| Compound | Symmetry | Case | Functional | Remark | Result |
|---|---|---|---|---|---|
| Zr$_{5}$ZnBi$_{3}$ | P6$_{3}$/mcm, no. 193 | - | ML-r2SCAN+rVV10 | - | shear modulus G 68 GPa |
| melt-quenched amorphous Y$_{0.46}$Si$_{0.34}$Al$_{0.2}$O$_{1.67}$ | - | - | ML-HSE06 | a learned potential made the glass | estimated E$_{g}$ (with band tails) 5.57 eV |
| MgNb$_{2}$Ru$_{3}$ | P$\bar{3}$m1, no. 164 | - | ML-r2SCAN | - | estimated energy gap 0.00 eV |
| Ce$_{3}$TlO(310) | Pm$\bar{3}$m, no. 221 | - | ML-r2SCAN+rVV10 | - | vacuum work function 2.94 eV |
| a-SiO$_{2}$/a-HfO$_{2}$ (oxide layer: 50% Cs + 50% Pr) | - | - | ML-r2SCAN | a learned potential made the glass; this method failed a lab check; the HfO2 is largely crystalline | V$_{th}$ shift -1.305 V |
| InGaAs$_{2}$ (001) [zincblende (100)] on top of BaSiN$_{2}$ (010) | - | - | ML-r2SCAN+rVV10 with HSE06 band edges | - | valence band lineup (InGaAs$_{2}$ measured from BaSiN$_{2}$) 0.77 eV |
| C$_{15}$H$_{15}$NSe$_{2}$(100) | P$\bar{1}$, no. 2 | from the bulk band edges | ML-HSE06 | - | ionization energy 5.23 eV |
| NaLa$_{2}$Be$_{3}$(10$\bar{1}$7) | R$\bar{3}$m, no. 166 | - | ML-r2SCAN | - | specific surface energy 0.57 J m⁻² |